# Properties predicted by machine learning for known or invented materials

Compound; Space group; Theory; ωp [eV]
YPtZn2Si; Imm2; ML-r2SCAN; 5.5
Ti3Zn3Ag7Au7; P21/m; ML-r2SCAN; 3.1